Q: What does ML-DFT (r2SCAN) give for monoclinic Al2MnF7 (space group C2/c, no. 15)?
A: The mean electron effective mass is 4 electron masses.

Task: estimate the ML-r2SCAN+U+rVV10 result for trigonal KMnAsCl6 (space group P312, no. 149).
Answer: mean electron effective mass 2.2 electron masses

Q: What does ML-r2SCAN+rVV10 give for tetragonal Pb3SbF9 (space group P4/nmm, no. 129)?
A: The mean electron effective mass is 1.0 electron masses.

Q: What does ML-r2SCAN+rVV10 give for monoclinic GaICl (space group C2/m, no. 12)?
A: The mean electron effective mass is 0.6 electron masses.

Q: What does ML-DFT (r2SCAN) give for rhombohedral RbNa2AlH6 (space group R3, no. 146)?
A: The mean electron effective mass is 0.5 electron masses.

Task: estimate the ML-r2SCAN+rVV10 result for monoclinic C2H6O6Cd (space group P21/c, no. 14).
Answer: mean electron effective mass 4 electron masses

Task: estimate the ML-r2SCAN+U result for K2CuNiF6 (space group P4/mmm).
Answer: mean electron effective mass 2.0 electron masses

Task: estimate the ML-r2SCAN+rVV10 result for orthorhombic Y2O2ICl (space group Pmm2, no. 25).
Answer: mean electron effective mass 1.1 electron masses

Q: What does ML-DFT (r2SCAN) give for K3CrO3F3 (space group P21)?
A: The mean electron effective mass is 22 electron masses.

Q: What does ML-r2SCAN+rVV10 give for MgCdI4 (space group C2/m)?
A: The mean electron effective mass is 0.5 electron masses.

Task: estimate the ML-DFT (r2SCAN) result for KSrB3O6 (space group C2221).
Answer: mean electron effective mass 0.6 electron masses

Q: What does ML-r2SCAN+rVV10 give for monoclinic C10H10N2 (space group P21, no. 4)?
A: The mean electron effective mass is 4 electron masses.

Task: estimate the ML-r2SCAN+rVV10 result for C13H17BrO5Se (space group P21).
Answer: mean electron effective mass 6 electron masses

Task: estimate the ML-r2SCAN+rVV10 result for monoclinic AgCuAl2S4 (space group Pc, no. 7).
Answer: mean electron effective mass 0.25 electron masses

Task: estimate the ML-r2SCAN+U+rVV10 result for monoclinic K2Mn2InCl9 (space group P21/m, no. 11).
Answer: mean electron effective mass 1.0 electron masses

Task: estimate the ML-r2SCAN+rVV10 result for La2PdTe3 (space group Pnma).
Answer: mean electron effective mass 0.6 electron masses